Machine-learning estimates (not calculations):

[ML-r²SCAN+rVV10 with HSE06 band edges] F-43m InAs(110) on P21/m V2O5(001): valence band lineup (film measured from the substrate) = 2.25 eV
[ML-r2SCAN] copper nickel technetium oxide (Cu2NiTcO4) (P-1), (2 1 1) surface plane: VBM depth below vacuum = 4.71 eV
[ML-r²SCAN+rVV10] RbI (Pm-3m), at 300 K: lattice contribution to thermal conductivity in the isotopically pure limit = 0.94 W m⁻¹ K⁻¹
[ML-r2SCAN] Ba31YO31N (P4mm), neutral O vacancy defect, O-rich chemical potentials: formation energy = 5.49 eV